Estimates, from a fitted model

Columns: ML-estimated fundamental gap [electron volts]; ML-estimated atomic volume [Å³]; ML-estimated ΔH_f [eV/atom]; ML-estimated thermal conductivity [W/(m K)]; ML-estimated Young's modulus [gigapascals]
KLa₉Cd₄Se₁₈ = 2.1, 27, -1.84, 1.06, 62
Eu2CuGe2S6O = 2.0, 22, -1.37, 1.36, 64
NiC2(ON)2 = 3.4, 11.9, -0.49, 5.6, 66
ZnSn₀.₈Ge₀.₂Sb₂ = 0.33, 30, -0.09, 3.07, 63
Al₄TiSe₄O₄ (No. 12) = 1.0, 17.2, -2.19, 2.32, 90
Cs₀.₅Rb₀.₅Cl = 8.1, 36, -2.27, 0.92, 22
Cs₀.₄Rb₀.₆ZnF₃ = 7.6, 15.4, -2.86, 2.24, 76
Co₄N₂F₃ = 2.3, 10.7, -1.05, 6.0, 140
CuAuSe₂ = 0.58, 21, -0.12, 1.65, 42
Ca₃Al₂Si₃O₁₁.₉₄Se₀.₀₆ = 7.0, 10.4, -3.44, 6.7, 260
Sr3MnPt3O5F10 = 2.1, 13.6, -2.40, 1.45, 74
NbCl₂As₀.₉₅P₀.₀₅ = 1.2, 23, -1.10, 2.34, 47
Li₀.₉₅Na₀.₀₅TaO₃ = 4.5, 10.7, -2.93, 4.09, 210
V₃LaBa₃O₁₂ = 3.4, 15.9, -3.09, 1.75, 78
Rb2Si(SbTe3)2 = 0.9, 37, -0.47, 0.416, 22
K9Bi13Te24 = 0.53, 36, -0.51, 0.76, 38